Crystal  Symmetry  Functional  Formation energy [eV/atom]
AgZn2O4  P-421c  ML-r²SCAN+U  -0.89